Estimates for ideal, clean interfaces

According to ML-estimated r2SCAN+rVV10, tetragonal Pt2Si (101) deposited on cubic K2O (111) (remark: this method failed a lab check: work of separation) has an interface separation energy of 0.7 J/m^2.
At the ML-estimated r2SCAN+rVV10 level, cubic AgBr (110) deposited on rhombohedral AlF3 (10-14) shows an interface separation energy of 0.5 J/m^2.
According to ML-estimated r2SCAN+rVV10, orthorhombic Cu2GeTe3 (121) deposited on hexagonal Ti2AlC (0001) has an interface separation energy of 3.2 J/m^2.
At the ML-estimated r2SCAN+rVV10 level, orthorhombic Ca3VN3 (100) deposited on ferroelectric orthorhombic HfO2 (100) shows an interface separation energy of 1.4 J/m^2.
According to ML-estimated r2SCAN+rVV10, Pm-3m LaMg(110) on P21/c SrNb2O6(010) (remark: this method failed a lab check: work of separation) has an interface separation energy of 1.9 J/m^2.
According to ML-estimated r2SCAN+rVV10, Pm-3m Pd3Sn(100) on Fd-3m LiZn(100) has an interface separation energy of 3.1 J/m^2.
At the ML-estimated r2SCAN+rVV10 level, Fm-3m YSb(100) on Pm-3m CuAu3(100) shows an interface separation energy of 1.9 J/m^2.
According to ML-estimated r2SCAN+rVV10, MgCu2-type ScNi2 (110) deposited on cubic Co2MnGa (110) has an interface separation energy of 4.1 J/m^2.
According to ML-estimated r2SCAN+rVV10, body-centered cubic Ta (110) deposited on orthorhombic Ca2SnO4 (101) (remark: this method failed a lab check: work of separation) has an interface separation energy of 2.4 J/m^2.
At the ML-estimated r2SCAN+rVV10 level, Pmmn RuB2(100) on R-3m Sb(01-15) shows an interface separation energy of 1.5 J/m^2.
At the ML-estimated r2SCAN+rVV10 level, Pm-3m VTc(100) on I-4 ZnAl2Se4(001) (remark: this method failed a lab check: work of separation) shows an interface separation energy of 2.3 J/m^2.
At the ML-estimated r2SCAN+rVV10 level, B2 NdCd (111) deposited on corundum-type Mg4Nb2O9 (0001) (remark: this method failed a lab check: work of separation) shows an interface separation energy of 2.1 J/m^2.